About these data: all values are estimated by a machine-learned model of the named method and are neither calculated nor measured. Some random noise has been added.

Note that the ML-r2SCAN impurity-modified work of separation for anti-CdI2-type Ta2C(01-11) coated with W(110), with 4.6 Ti atoms per square nanometre at the boundary (remark: not checked against measurements) is 2.9 J/m2.
With ML-r2SCAN+rVV10, the relaxed adhesion energy (work per area to split the interface, minimized over which surface keeps the impurity) for Pb(111)/B-ended ZrB2(0001) (aluminium diboride structure) with C at a coverage of 1/4 ML between film and substrate (remark: this method has passed no lab check, and failed one on pairs that react) is 1.34 J/m².
This section concerns MnP-type PdSi(111) covered first with 6.0e14 Cl atoms per square centimetre and then with Au(111) (remark: this method has passed no lab check, and failed one on pairs that react), whose separation energy per unit area (after relaxation, impurity kept on the side that minimizes the energy) in ML-r2SCAN+rVV10 is about 0.5 J/m².
In the ML-r2SCAN description of the Mo(110)/rock salt-type NaCl(110) junction incorporating P at 4.6 atoms per nm² (remark: not checked against measurements), the interfacial work of separation (both surfaces relaxed, impurity retained by the one that binds it more strongly) is about 0.2 J/m².
Evaluating the relaxed separation work for an interface holding 0.56 ML of P between Au(001) and OsO2(110) (rutile structure) (remark: not checked against measurements) with ML-r2SCAN gives 1.1 J/m2.
The relaxed work of adhesion for the In(101)/CrB-type VB(111) interface after the addition of 4.6e14 atoms/cm² of Cl (remark: not checked against measurements), according to ML-r2SCAN, is about 0.96 J/m².
